Estimates, from a fitted model

Columns: ML-estimated bandgap [eV]; ML-estimated fusion temperature [K]; ML-estimated Debye temperature [K]; ML-estimated shear modulus [GPa]
PbSe<sub>0.6</sub>S<sub>0.4</sub> 0.27 1291 170 27.5
Cs<sub>2</sub>AgLuBr<sub>3.24</sub>Cl<sub>2.76</sub> 4.6 948 140 10.0
Tm0.5La0.5P 0.61 2400 330 52
TlKTe<sub>2</sub> (thallium potassium telluride) 0.8 840 130 10.1
GaAs<sub>0.64</sub>Sb<sub>0.36</sub> (F-43m, cubic) 0.8 1172 310 41.3
K<sub>9</sub>CsB<sub>6</sub>P<sub>2</sub>S<sub>19</sub> 3.1 841 210 8.7
FeSr<sub>2</sub>BaO<sub>4</sub>F 2.3 1768 370 45.1
AlSb0.9As0.1 1.6 1280 300 31.7
Tb2CdS4 2.4 1760 240 23.8
Ti<sub>5</sub>K<sub>4</sub>H<sub>12</sub>N<sub>2</sub>O<sub>15</sub> 3.3 841 390 20.4
Ba<sub>3</sub>FeRhO<sub>6</sub> (barium iron rhodium oxide) 1.4 1706 320 46.7
MgC<sub>0.5</sub>N<sub>2</sub>F<sub>0.5</sub> 4.9 1254 570 42.2
K9Li2Nb2O6 1.5 1034 250 12.0
InP<sub>0.95</sub>Sb<sub>0.05</sub> 1.2 1232 290 32.7
MgSrSiS<sub>4</sub> 4.1 1419 330 23.5
K2 O6 Te1 Ti1 2.9 1601 570 90
LiAsSrO<sub>4</sub> 5.4 1552 420 38.3
Pr<sub>2</sub>Re<sub>2</sub>O<sub>7</sub> (praseodymium rhenium oxide) 0.9 2020 420 77
LiNb<sub>3</sub>B<sub>4</sub>O<sub>12</sub> 1.9 1496 560 58
Ba<sub>0.4</sub>Sr<sub>0.6</sub>O (barium strontium oxide) 4.9 2332 350 47.6
Li<sub>2.88</sub>Na<sub>0.12</sub>Bi intermetallic (Fm-3m, cubic) 0.68 1019 260 21.3
BaPAgSe<sub>3</sub> 2.3 1103 180 16.1
Li2Nd2Cu3Se5O14 3.1 1020 310 26.2
Na0.02Rb0.98S2 2.4 653 170 6.9
Mn<sub>3</sub>Ca<sub>3</sub>Te<sub>2</sub>S<sub>12</sub> (I4<sub>1</sub>32, cubic) 1.6 1038 260 19.0
MoSe<sub>0.4</sub>S<sub>0.6</sub>O<sub>6</sub> 3.0 701 330 22.9
Al<sub>0.62</sub>In<sub>0.38</sub>N (aluminum indium nitride) 3.3 2133 620 96
YKTe<sub>4</sub>O<sub>10</sub> 3.7 1115 260 21.8
NdAg0.75Na2.25S3 2.7 1235 270 21.9
Rb<sub>0.84</sub>K<sub>0.16</sub>TiAsO<sub>5</sub> 3.3 1322 420 43.2
Al0.1Ga1.9GePbSe6 2.0 990 190 16.7
Dy1 K1 O2 5.7 2223 400 55